Surrogate-model predictions (not calculations)

ML-r2SCAN+rVV10 predicts that R-3m NaYS2(10-14) on Fd-3m ZnCr2O4(110) has a shortest distance across the interface of 2.19 Å.
ML-r2SCAN + spin-orbit coupling gives InTl2CsBr4 (P2/m, No. 10) a spin-splitting coefficient α for conduction electrons of 0.0000 eV Å.
ML-r²SCAN gives Zn2AgIn8 (Immm, No. 71) an ε2^inter(5 eV) of 1.39.
ML-r2SCAN+rVV10 gives C13H13IO4S (P-1) a ν of 0.309.
ML-r²SCAN gives Sr3Ca3La2P6 (C2/m) a r2SCAN band gap before spin-orbit correction of 0.95 eV.
ML-r²SCAN predicts that SnWAg4 (Imma, No. 74) has an intensity reflection coefficient at 650 nm of 58.5 %.
ML-r2SCAN+rVV10 with HSE06 band edges predicts that a Ga interstitial in GaSr3P3 (Cmm2, No. 35) (under the most favorable growth conditions for the defect) (remark: further charges may be stable) has a formation energy at the VBM for charge state +1 of 1.19 eV.
ML-r2SCAN+rVV10 gives CoKInS3 (P1, No. 1) an average volume per atom of 24.8 Å³ per atom.
ML-r²SCAN predicts that Ca2MgAu2Ir3 (Cm) has an ε2^inter(5 eV) of 5.79.
ML-r2SCAN+rVV10 gives Ga3Tc3Se3S16O8 (C2221) a magnetic moment per atom of 0.000 Bohr magnetons per atom.
ML-r²SCAN predicts that ScSeIn (P63/mmc, No. 194) has a mean acoustic wave velocity of 2.18 km/s.
ML-r²SCAN predicts that Al6Zn5Ag (Cmmm, No. 65) has an ε2^inter(5 eV) of 1.73.
ML-r2SCAN+rVV10 predicts that Cr2TiU3Cs3Te10Se5 (Pmma, No. 51) has an energy width ΔE of the hyperbolic window of 0.275 eV.
ML-HSE06 + spin-orbit coupling predicts that Zn0.1875Cd0.125Mg0.6875S/MgS0.3125Se0.4375Te0.25, coherently strained to (001)-oriented In0.375Al0.625As has an estimated energy gap of Zn0.1875Cd0.125Mg0.6875S of 3.49 eV.
ML-r²SCAN gives Rh3Pb2Cu2 (R-3m) a volume-normalized absorption cross section of a small nanosphere in water (400–700 nm) of 18.2 μm²/μm³.
ML-r²SCAN gives In2Al4PbMg2 (I4/mmm, No. 139) a bulk resistivity times mean free path along the axis where the product is largest of 12.4 ×10⁻¹⁶ Ω m².
ML-r2SCAN+rVV10 shifted to the HSE06 gap predicts that PtAgCsH6 (P312, No. 149) has a photon energy at which the direct absorption coefficient reaches 10 μm⁻¹ of 3.99 eV.
ML-HSE06 predicts that Ag2HfLi6SeO9 (Pnc2, No. 30) has an estimated Eg^dir (with SOC) of 2.85 eV.
ML-r²SCAN gives Cr2GeB (P63/mmc, No. 194) an ε2^inter(2 eV) of 20.4.
ML-r²SCAN gives Ru3Cr3Nb4Ti2 (P4mm, No. 99) an ε2^inter(3 eV) of 26.6.
ML-r²SCAN predicts that Nd2Tb2SO5 (Pbam, No. 55) has a phonon contribution to the static permittivity of 15.0.
ML-r²SCAN predicts that Mg2SiTl3 (P4/mmm, No. 123) has an energy width ΔE of the hyperbolic window of 0.000 eV.
ML-r2SCAN+rVV10 with HSE06 band edges gives trigonal Se(10-10)/orthorhombic LaGaO3(100) a conduction band offset Ec(Se) − Ec(LaGaO3) of -1.95 eV.
ML-r²SCAN gives Sc2HfSe5 (Pnma) a universal elastic anisotropy index of 0.29.